Predictions of a model fitted to DFT for real and hypothetical materials:

ML-DFT (r2SCAN) predicts that LaYCu4Ga4 [P4mm] has a plasma frequency ω_p of 5.47 eV. ML-HSE06+SOC gives the In0.1875Ga0.8125As/In0.0625Al0.8125Ga0.125As0.625Sb0.375 heterojunction (substrate: InP(001)) (remark: this method failed a lab check) a VBO (first layer relative to the second layer) of 0.13 eV. ML-r²SCAN+rVV10 predicts that amorphous As28Ta15P42Te15 (remark: a learned potential made the glass) has a mass density ρ_m of 5.58 g/cc. ML-DFT (r2SCAN) gives a dilute Mo solute in Ni [Fm-3m] a ΔH_sol (elemental solute reference) of 0.09 eV. ML-r²SCAN with HSE06 band edges gives V on Ga's site in GaAlO3 [R32] (remark: further charges may be stable) a charge-state transition level (0/-1) referenced to the VBM of 5.16 eV. ML-r²SCAN+rVV10 predicts that the (0001) face of La4SiO2 [No. 166] has a specific surface energy of 0.75 J/m2. ML-r²SCAN+rVV10 gives the (10-12) surface of Ba3Sr3Ru2O10 [P3m1] an ionization potential of 2.45 eV. ML-r²SCAN+rVV10 with HSE06 band edges predicts that fluorite-structured PbF2(111) covered by Ir(001) has an n-SBH of 3.01 eV. ML-DFT (r2SCAN) predicts that Tl3In(IO3)6 [No. 2] has an electronic contribution to the dielectric constant of 4.07. an ML model of a dielectric-dependent hybrid+SOC predicts that the KTaO3/K0.5Na0.5Ta0.75Nb0.25O3 heterojunction (substrate: NaNbO3(001)) (remark: this method failed a lab check) has a CBO (second layer relative to the first layer) of -0.07 eV. ML-DFT (r2SCAN) gives U3Sn4Pt3O20 [No. 38] an effective mass of a hole (m*_h) of 3.02 m_0. ML-DFT (r2SCAN) predicts that CuAlHf2N4 [No. 156] has an incompressibility of 208 GPa. ML-hybrid DFT (HSE06) gives the (10-13) surface of CaSn2S3 [P-3m1] (from the bulk band edges) an ionization potential of 3.96 eV. ML-HSE06+SOC predicts that the Cd0.125Zn0.875O/In0.0625Al0.9375N heterojunction (substrate: Cd0.24Zn0.76O(10−10)) (remark: this method failed a lab check) has a VBO (first layer relative to the second layer) of 0.40 eV. ML-DFT (r2SCAN) predicts that NaCaRuNbS6 [No. 7] has a modulus of elasticity in shear of 18.7 GPa. ML-hybrid DFT (HSE06) predicts that Sr2InGa3Te4O4 [No. 62] has an electronic contribution to the dielectric constant of 5.69. ML-DFT (r2SCAN) gives Ni5Zn2Si [No. 139] an incompressibility of 198 GPa. ML-DFT (r2SCAN) predicts that Ra2PtPuO6 [No. 225] (temperature: 300) has an isotropic average of the lattice thermal conductivity tensor at 300 K without isotopic disorder (phonon Boltzmann equation, r2SCAN meta-GGA) of 6.0 W/(m·K). ML-DFT (r2SCAN) gives Fe–Si–P glass (55 at.% Fe, 16 at.% Si and 29 at.% P) (remark: a learned potential made the glass) an energy of formation ΔE_f of -0.12 eV/atom. ML-DFT (r2SCAN) gives the (110) face of Sc2MgPd3 [No. 123] a specific surface energy of 1.21 J/m2. ML-r²SCAN+rVV10 gives P-3m1 MgI2(01-11) on Cmcm DyCl3(001) (remark: this method failed a lab check) a separation work of 0.20 J/m2. ML-DFT (r2SCAN) gives the (013) face of Hf2CN [No. 71] an E_ad of S using r²SCAN of -1.62 eV. ML-DFT (r2SCAN) gives OsGaSb [No. 41] a modulus of elasticity in shear of 82 GPa. ML-DFT (r2SCAN) predicts that Ca6ThO8 [No. 59] (at a temperature of 300 K) has an isotope-pure lattice thermal conductivity (LTC) of 4.4 W/(m·K). ML-r²SCANh gives calcium carbodiimide [No. 12] a static dielectric constant ε_0 of 7.8. ML-DFT (r2SCAN) gives crystalline W3TiN4 on amorphous HfO2 (remark: a learned potential made the glass) an unrelaxed W_sep of 2.39 J/m2. ML-hybrid DFT (HSE06) gives ZnCaSi2As4 [No. 82] an electronic contribution to the dielectric constant of 10.0. ML-r²SCAN with HSE06 band edges predicts that the α-Ga2O3(11-20)–CuSe2 interface (remark: this method failed a lab check) has an n-SBH of 1.50 eV. an ML model of the study of a defect (r²SCAN, against HSE06's band edges, with one trapped carrier's self-interaction removed) gives interstitial Co in Ba2GaNbO6 [Fm-3m] (remark: further charges may be stable) a defect formation energy for a midgap Fermi level, minimized over the allowed atomic chemical potentials of 3.53 eV. ML-r²SCAN+rVV10 predicts that Ta-terminated aluminium diboride-structured TaB2(0001) covered by Pt(001) (remark: this method failed a lab check) has an ideal work of separation (W_sep) of 6.31 J/m2. ML-r²SCAN+rVV10 with HSE06 band edges gives monolayer GeS on Co(10-10) (remark: this method failed a lab check) an n-SBH of 0.84 eV. ML-DFT (r2SCAN) gives LiNi14PdPt6O [No. 129] a bulk resistivity at room temperature of 11.1 μΩ-cm.